Estimated by a model fitted to DFT

## monoclinic ZrO<sub>2</sub> (P2<sub>1</sub>/c, no. 14), Mn<sub>i</sub>–Mo<sub>Zr</sub>
estimated HSE06 hybrid DFT results
pairing energy (energy released on pairing) for neutral pair from neutral constituents: 0.48 eV

## 3C-SiC (F-43m), O on C's site next to S on C's site
surrogate HSE06 hybrid DFT results
pairing energy (energy released on pairing) for (O<sub>C</sub>-S<sub>C</sub>)<sup>+2</sup> from O<sub>C</sub><sup>0</sup> + S<sub>C</sub><sup>+2</sup>: 0.95 eV

## m-HfO<sub>2</sub>, N<sub>i</sub>–Mn<sub>i</sub>
ML-HSE06 hybrid DFT results
pairing energy (energy released on pairing) for (Mn<sub>i</sub>-N<sub>i</sub>)<sup>+1</sup> from Mn<sub>i</sub><sup>+2</sup> + N<sub>i</sub><sup>-1</sup>: 1.55 eV

## alpha-Al2O3 (R-3c), C on Al's site next to interstitial Cl
ML-HSE06 hybrid DFT results
pairing energy (energy released on pairing) for (C<sub>Al</sub>-Cl<sub>i</sub>)<sup>+2</sup> from C<sub>Al</sub><sup>+1</sup> + Cl<sub>i</sub><sup>+1</sup>: 1.39 eV